Machine-learning estimates, not calculations

Task: estimate the ML-estimated HSE06 result for the Fe_Zn-K_i complex in ZnTe (F-43m).
Answer: binding energy (positive if they attract) (between neutral defects) 0.15 eV

Task: estimate the ML-predicted HSE06 result for the As_In substitutional defect in the first coordination shell of one N atom in place of a host O atom in bixbyite In2O3 (Ia-3).
Answer: fixed-charge binding energy (q = +1) 1.8 eV

Q: What does estimated r2SCAN give for interstitial Zn in charge state 0 in SiC (F-43m) (3C)?
A: The migration barrier is 1.52 eV.

Task: estimate the ML-HSE06 result for Ba on Hf's site next to interstitial Ni in baddeleyite-type HfO2.
Answer: binding energy at E_F = the conduction band's bottom 0 eV

Task: estimate the surrogate HSE06 result for a single Cu atom replacing Zn adjacent to substitutional K on the Zn site in zincite (ZnO).
Answer: complex binding energy for total charge 0 0.75 eV

Q: What does ML-HSE06 give for Ga occupying one Si site directly beside one Sr atom in place of a host Si atom in beta-Si3N4?
A: The energy gain upon Ga_Si(-1) + Sr_Si(0) → Ga_Si–Sr_Si(-1) is 0.33 eV.

Q: What does estimated HSE give for C replacing S neighboring a vanadium interstitial in 2H-MoS<sub>2</sub>?
A: The binding energy (positive if they attract) (C_S(-1) + vanadium_i(+1) → C_S–vanadium_i(0)) is 2.22 eV.

Q: What does ML-estimated HSE06 give for Cd occupying one Ga site with N at an interstitial site as its nearest neighbour in wurtzite GaN (P63mc)?
A: The binding energy (positive if they attract) (Cd_Ga(-1) + N_i(0) → Cd_Ga–N_i(-1)) is 0.18 eV.